Estimated by a model fitted to DFT

Within ML-predicted HSE06, interstitial Co next to interstitial Li in silicon (remark: shallow levels aren't counted) is found to have a +2/+1 ionization level above the VBM of 0.68 eV.
Within ML-predicted HSE06, a nearest-neighbor pair of magnesium on the silicon site and calcium in place of one silicon atom in β-Si3N4 (remark: shallow levels aren't counted) is found to have a -2/-3 thermodynamic level (from VBM) of 2.44 eV.
Within ML-predicted HSE06, S on the O sublattice and substitutional Fe on the In site on neighbouring sites in cubic In2O3 (remark: shallow levels aren't counted) is found to have a +3/+2 thermodynamic level (from VBM) of 1.11 eV.
Within ML-predicted HSE06, substitutional Ta on the Zr sublattice paired with a Ti_Hf substitution in Hf0.5Zr0.5O2 in hafnia's polar orthorhombic form, with Hf and Zr in alternate (001) planes (remark: shallow levels aren't counted) is found to have a transition level above valence band (0/-1) of 4.82 eV.
A complex of substitutional F on the As sublattice and a P_As substitution in zinc-blende GaAs was studied in ML-estimated HSE06 (remark: shallow levels aren't counted), where its (0/-2) level measured from the valence band maximum equals 1.29 eV.
Within estimated HSE06, Zr at a B site next to an extra, interstitial Cr atom in BN (F-43m) (remark: shallow levels aren't counted) is found to have a thermodynamic charge transition level (0/-1) from the valence band of 5 eV.
Within surrogate HSE06, N substituting for C immediately neighbouring substitutional Bi on the C site in 4H-SiC (P63mc) (remark: shallow levels aren't counted) is found to have a +2/0 level, VBM-referenced of 2.14 eV.
Yttrium substituting for gallium next to zinc substituting for gallium in wurtzite GaN was studied in ML-HSE06 (remark: shallow levels aren't counted), where its ε(0/-1) referenced to the valence band edge equals 0.4 eV.